Estimates, from a fitted model

For each compound: ML-estimated hardness [gigapascals]; ML-estimated Young modulus [GPa]; ML-estimated linear thermal expansion coefficient [10⁻⁶/K]
Mo3H: 7.7, 260, 7.3
Y3Cu7Si7Au6: 4.88, 140, 13.6
Cr23B6: 14.8, 390, 8.8
Tl2CdGeS4: 1.16, 31, 12.9
RhW2: 8.2, 330, 6.8
Ca2ZrCu2S5: 2.62, 79, 13.6
Sr0.77Eu3.23In3Ge4: 2.84, 64, 17.7
Nb0.98Ir0.02: 1.25, 90, 7.5
MnZnGe: 3.79, 120, 18.4